In place of calculations or measurements, all entries below give a machine-learned model's estimate of what the named method would yield. Some random noise has been added.

For the interstitial trapping energy for one H atom in an interstitial position trapped by a vacancy whose nearest neighbours include four Se in Si (remark: all defects neutral), the ML-HSE06 value is 1.5 eV.
Using ML-r2SCAN, we find that the relaxed interfacial work of separation for a film of Os(0001) on TaN(10-11) (ε-TaN structure) with 5.4 atoms/nm² of Cl at the interface (remark: not checked against measurements) is about 0.1 J/m².
The ML-r2SCAN prediction for the segregation energy (energy change on moving the dopant from inside the semiconductor to its most stable interface site) of the N interstitial at the plane of contact between HfN and Si(110) (remark: an idealized interface) is about -2.0 eV.
With the ML-HSE06 functional, the binding energy for the 1NN complex of the C-on-N substitution with a single Ti interstitial in AlN (P63mc) (remark: all defects neutral) works out to 5.4 eV.
What does ML-HSE06 give for the pair binding energy of the first-neighbour pair formed by the Mo interstitial and Ti substituting for Al in α-Al2O3 (remark: all defects neutral)? 2.83 eV.
For a system consisting of the 1NN complex of the Sb_O substitutional defect with one Sn atom in place of a host La atom in rhombohedral LaAlO3 (remark: all defects neutral), the ML-HSE06 binding energy is 5.0 eV.
Result for interstitial Ti and a single Br atom replacing Te side by side in ZnTe (F-43m), ML-HSE06 level, pair binding energy (energy of the isolated neutral defects minus that of the neutral pair): 0.3 eV.
ML-HSE06 pair binding energy (energy of the isolated neutral defects minus that of the neutral pair) for zinc-blende ZnTe containing an extra vanadium atom between lattice sites and the O-on-Te substitution as nearest neighbours: 1.8 eV.
In ML-HSE06, the neutral-interstitial binding energy associated with the complex formed when the O interstitial joins a vacant site bordered by three S in substitutional positions in silicon is about 1.5 eV.
Note on a substitutional Sn atom at the plane of contact between NbIr (relaxed from COD 2310164) and SiGe(001) (remark: an idealized interface): segregation energy with ML-r2SCAN is -0.11 eV.
Our ML-r2SCAN+rVV10 estimate of the work of separation (relaxed separated slabs minus the joined interface, per unit area, with the impurity on its preferred side) for Ni(111) on bixbyite-type Y2O3(110) with 1.4e15 S atoms per square centimetre trapped beneath the film (remark: this method failed a lab check: a work of adhesion's change between two substrates) is about 0.7 J/m².
We consider the Ta(110)/HfO2(110) (polar orthorhombic hafnia structure) interface after the addition of Si impurities at 2.7e14 cm⁻² (remark: this method failed a lab check: a work of adhesion's change between two substrates), for which the ML-r2SCAN+rVV10 relaxed separation energy per unit area is about 1.74 J/m².
The segregation energy (dopant energy at the best interface site minus that inside the semiconductor) obtained with ML-r2SCAN for substitutional Sn on the Ge site at the boundary between Ge(110) and a film of Ni3Ge (remark: an idealized interface) is 0.03 eV.
Density functional theory with ML-HSE06 puts the binding energy for interstitial C and the F_O substitutional defect side by side in ZrO2 (remark: all defects neutral) at 1.9 eV.
